Values estimated by a neural network for materials that may not exist

We ran ML-DFT-r2SCAN on Hf4C3 (space group Pm-3m) and found that its compression modulus is 204 GPa. When Nb2Zn6B2Pd4Pt3 (space group P-3m1) is calculated with ML-DFT-r2SCAN, the compression modulus is 176 GPa. When NpI3 (neptunium(III) iodide) (space group Cmcm) is calculated with ML-r2SCAN+rVV10, the compression modulus is 20.5 GPa. We ran ML-DFT-r2SCAN on VO2Cl (vanadium dioxychloride) (space group P4/n) and found that its compression modulus is 17.1 GPa. When AgCdInSe3 (space group Cm) is calculated with ML-r2SCAN+rVV10, the compression modulus is 53 GPa. We ran ML-r2SCAN+rVV10 on C4H12F10N2Th2 (space group P31m) and found that its compression modulus is 51.6 GPa. When C10H6As6CdN2 (space group C2/m) is calculated with ML-r2SCAN+rVV10, the compression modulus is 15.6 GPa. We ran ML-DFT-r2SCAN on AlZn5CoTePd6 (space group P4/mmm) and found that its compression modulus is 139 GPa. When Y2CoSn6 (space group Cmmm) is calculated with ML-DFT-r2SCAN, the compression modulus is 70 GPa. When Er2Be2GeO7 (space group P-421m) is calculated with ML-DFT-r2SCAN, the compression modulus is 170 GPa. When BaYIn4Ni (space group P4/mmm) is calculated with ML-DFT-r2SCAN, the compression modulus is 50.8 GPa. We ran ML-DFT-r2SCAN on Mg7Zr2Sc5Rh18 (space group P3m1) and found that its compression modulus is 154 GPa. We ran ML-r2SCAN+rVV10 on AuBi3 (space group Pm-3m) and found that its compression modulus is 73 GPa. When Ni12Al3As (space group P4/mmm) is calculated with ML-DFT-r2SCAN, the compression modulus is 204 GPa. We ran ML-r2SCAN+rVV10 on Rb2LiTaSe4 (space group Cm) and found that its compression modulus is 17.1 GPa. We ran ML-DFT-r2SCAN on PdAu6Sn (space group P-6m2) and found that its compression modulus is 143 GPa.